Estimated by a model fitted to DFT

| Formula | Symmetry | Case | Functional | Result |
|---|---|---|---|---|
| monoclinic HfO2 | P21/c | Ti on Hf's site next to W on Hf's site | estimated HSE06 | defect-pair binding energy for Ti_Hf(0) + W_Hf(0) → Ti_Hf–W_Hf(0) 0.12 eV |
| 4H-SiC | - | W substituting for C and an extra C atom between lattice sites side by side | ML-HSE06 | binding energy of the +1 complex 1.7 eV |